Estimated by a model fitted to DFT

- cubic GaN(110)/RuTe2(100) interface: ML-estimated r2SCAN+rVV10 work of separation 0.79 J/m²
- ScRh3(111)/PdCoO2(0001) interface: ML-estimated r2SCAN+rVV10 work of separation 4.96 J/m²
- LuIr2(110)/cubic ZrO2(110) interface: ML-estimated r2SCAN+rVV10 (remark: this method failed a lab check: work of separation) work of separation 1.98 J/m²
- HoTl(111)/ScSi(010) interface: ML-estimated r2SCAN+rVV10 work of separation 1.87 J/m²